Machine-learning estimates, not calculations

Calculations on interstitial Mo with charge +3 in wurtzite AlN with ML-predicted r2SCAN yield a migration enthalpy of 2.18 eV.
Calculations on substitutional Ge on the B site and the As_i defect on neighbouring sites in zinc-blende BAs with ML-HSE06 yield a binding energy (positive if they attract) (Ge_B(+1) + As_i(0) → Ge_B–As_i(+1)) of 0.01 eV.
Calculations on a complex of As substituting for Zn and W replacing an In atom in crystalline InGaZnO4, with Ga and Zn ordered in rows with surrogate HSE06 (remark: shallow levels aren't counted) yield a +2/+1 charge-state transition energy above the VBM of 2.93 eV.
Calculations on substitutional Zn on the B site and the As-on-N substitution side by side in BN (F-43m) with ML-predicted HSE06 (remark: shallow levels aren't counted) yield a ε(+3/+2) − E_V of 0.48 eV.
Calculations on C on Ga's site next to Ta on Ga's site in zinc-blende GaAs with ML-HSE06 (remark: shallow levels aren't counted) yield a E(0/-1) − E_VBM of 1.24 eV.
Calculations on the Ga_O-In_Zr complex in baddeleyite (ZrO2) with estimated HSE06 (remark: shallow levels aren't counted) yield a +2/0 charge-state transition energy above the VBM of 2.98 eV.
Calculations on an extra Li atom between lattice sites directly beside the Cd_Hf substitutional defect in monoclinic HfO2 with estimated HSE06 (remark: shallow levels aren't counted) yield a +1/0 level below the conduction band minimum of 4.86 eV.
Calculations on hafnium substituting for aluminum paired with a carbon atom at an interstitial site in alpha-Al2O3 (R-3c) with ML-HSE06 (remark: shallow levels aren't counted) yield a transition level above valence band (+3/+2) of 1.95 eV.
Calculations on C replacing a Ga atom paired with La in place of one Ga atom in wurtzite GaN with ML-estimated HSE06 yield a E_B (neutral) of 1.04 eV.
With surrogate HSE06, we obtain for substitutional Cu on the In site as a nearest neighbour of the Sr-on-In substitution in bixbyite In2O3 an energy lowering upon pairing, Cu_In(-1) + Sr_In(-1) → Cu_In–Sr_In(-2) of 0 eV.
With ML-predicted HSE06, we obtain for a nearest-neighbor pair of a W atom occupying a Si site and Mg in place of one Hf atom in HfSiO4 (I41/amd) a binding energy for E_F pinned at the valence band's top of 0 eV.
Calculations on the Fe_C-Hf_C pair in C (Fd-3m) with ML-predicted HSE06 yield a binding energy (Fermi level at the conduction band's bottom) of 0.66 eV.
Calculations on interstitial scandium diffusion in Y2O3 (Ia-3) (bixbyite, charge +1) with ML-predicted r2SCAN yield a long-range migration barrier of 1.61 eV.
Calculations on substitutional niobium on the beryllium sublattice next to an oxygen vacancy in wurtzite BeO with estimated HSE06 yield a binding energy (positive if they attract) (Nb_Be(+2) + v_O(+2) → Nb_Be–v_O(+4)) of -1.73 eV.
With ML-predicted HSE06, we obtain for the Te_O-Mn_i pair in beta-Ga2O3 (remark: shallow levels aren't counted) a thermodynamic charge transition level (+2/+1) from the valence band of 2.56 eV.
With surrogate r2SCAN, we obtain for C-site Fe with an adjacent C vacancy [0] in SiC (F-43m) (3C) a migration barrier of 5.23 eV.
With ML-predicted HSE06, we obtain for a single P vacancy as a nearest neighbour of the La-on-In substitution in zinc-blende InP (remark: shallow levels aren't counted) a transition level below conduction band (+3/+1) of 1.18 eV.
With ML-predicted HSE06, we obtain for a single Cu interstitial and substitutional Ti on the La site on neighbouring sites in rhombohedral perovskite LaAlO3 (remark: shallow levels aren't counted) a thermodynamic +2/+1 level above the valence band of 2.95 eV.
Calculations on interstitial Te [-2] in SiO2 (P3221) (α-quartz) with ML-estimated r2SCAN yield a migration energy of 0.57 eV.
With estimated HSE06, we obtain for Ba substituting for Si and a single C atom replacing N side by side in β-Si3N4 a binding energy (positive if they attract) (Ba_Si(+2) + C_N(+1) → Ba_Si–C_N(+3)) of 2.27 eV.
Calculations on Ti substituting for La beside a Mg atom occupying a La site in hexagonal La2O3 (P-3m1) with ML-estimated HSE06 yield a binding energy (positive if they attract) (Mg_La(-1) + Ti_La(+1) → Mg_La–Ti_La(0)) of 0.37 eV.
Calculations on a complex of a Fe_Zr substitution and Re in place of one Zr atom in HfZrO4 (Pc) (an ordered alloy) with surrogate HSE06 yield a complex binding energy, Fe_Zr(-2) + Re_Zr(+1) → Fe_Zr–Re_Zr(-1) of 0.41 eV.
Calculations on O_Te bound to a nearest-neighbour Te vacancy carrying total charge 0 in CdTe (zinc-blende) with ML-r2SCAN yield a migration enthalpy of 1.68 eV.
Calculations on Mg on Ti moving with a neighbouring V_Ti in TiC (Fm-3m) (rock-salt) with ML-r2SCAN yield a migration barrier of 4.88 eV.